None of the values below was calculated or measured; each is a machine-learned estimate of what the named method would yield. Some random noise has been added.

As for an overlayer of TiN(001) on Mo-ended A15-type Mo3Si(110) with Cl at an areal density of 4.0 nm^-2 at the buried interface (remark: not checked against measurements), the interfacial work of separation (both surfaces relaxed, impurity retained by the one that binds it more strongly) with ML-predicted r2SCAN comes out at 0.07 J/m².
According to ML-predicted r2SCAN, the interfacial work of separation (both surfaces relaxed, impurity retained by the one that binds it more strongly) for the Na(110)/B-ended aluminium diboride-type ZrB2(0001) stack with N at 3.8 atoms per nm² between the layers (remark: not checked against measurements) equals 1.2 J/m2.
For Au(001) deposited over C at 2.4 atoms per nm² on α-cristobalite-type SiO2(101) (remark: this method failed a lab check: a work of adhesion's change between two substrates), we find the ML-predicted r2SCAN+rVV10 relaxed interfacial work of separation to be about 0.5 J/m2.
With exchange and correlation described by ML-predicted r2SCAN+rVV10, the interfacial work of separation (both surfaces relaxed, impurity retained by the one that binds it more strongly) for the interface between RuAl(110) and rhenium diboride-type ReB2(10-10) containing Ti at a coverage of 3/4 ML (remark: this method has passed no lab check, and failed one on pairs that react) is 5.2 J/m².
Question: For Mg(0001) on LaB6(111) (calcium hexaboride structure) with S at an areal density of 7.6 nm^-2 trapped beneath the film (remark: not checked against measurements), what is the relaxed film-substrate work of separation in ML-predicted r2SCAN? Answer: 0.0 J/m².
[ML-predicted r2SCAN+rVV10] The interfacial work of separation for the NiAl(110)/rock salt-type TiC(110) interface with H at an areal density of 8.8 nm^-2 (remark: this method has passed no lab check, and failed one on pairs that react) is 1.9 J/m².
Density functional theory with ML-predicted r2SCAN+rVV10 puts the interfacial work of separation (both surfaces relaxed, impurity retained by the one that binds it more strongly) for Li(110) on ZnO(10-10) (wurtzite structure) with 5.0 atoms/nm² of F trapped beneath the film (remark: this method failed a lab check: a work of adhesion's change between two substrates) at about 1.7 J/m².
System: TaN-ended Ta2N(11-21) (ε-Fe2N structure) covered first with 5.9 Ti atoms per square nanometre and then with Mo(110) (remark: not checked against measurements); functional: ML-predicted r2SCAN; work of adhesion (energy per area to part the interface into relaxed surfaces, leaving the impurity where the energy is lower): about 3.9 J/m2.
Property: work of separation after relaxation; system: the TiN(001)/SiO2(001) (α-cristobalite structure) junction incorporating 1.3e15 atoms/cm² of Al (remark: this method failed a lab check: a work of adhesion's change between two substrates); ML-predicted r2SCAN+rVV10 value: 2.15 J/m².
With the ML-predicted r2SCAN+rVV10 functional, the impurity-modified work of separation for Pt(001) on HfSiO4(100) (zircon structure) with O at a dose of 2.6e14 cm^-2 trapped beneath the film (remark: this method failed a lab check: a work of adhesion's change between two substrates) works out to 1.3 J/m².
Note that the ML-predicted r2SCAN relaxed separation work for Au(111) bonded to rock salt-type BaO(001) with C at an areal density of 4.7 nm^-2 in between (remark: not checked against measurements) is 0.48 J/m2.
The separation energy per unit area (after relaxation, impurity kept on the side that minimizes the energy) that ML-predicted r2SCAN assigns to Mo(110) on NbC(001) (rock salt structure) with 0.86 ML of C between them (remark: not checked against measurements) is 1.3 J/m².
For the relaxed separation work for a layer of Ag(001) on a substrate of CoSi2(111) (fluorite structure) with an amount of B equivalent to 1/2 ML sandwiched between them (remark: this method has passed no lab check, and failed one on pairs that react), the ML-predicted r2SCAN+rVV10 value is 2.1 J/m².
The value we adopt for the ML-predicted r2SCAN+rVV10 relaxed film-substrate work of separation of Al(111) in contact with TaB(111) (CrB structure) across an interface containing an amount of Si equivalent to 0.42 ML (remark: this method has passed no lab check, and failed one on pairs that react) is 1.7 J/m2.
We report the ML-predicted r2SCAN relaxed separation work for monazite-type LaPO4(010) covered first with 1.0e15 atoms/cm² of Ti and then with TiN(001) (remark: not checked against measurements) as 0.6 J/m².
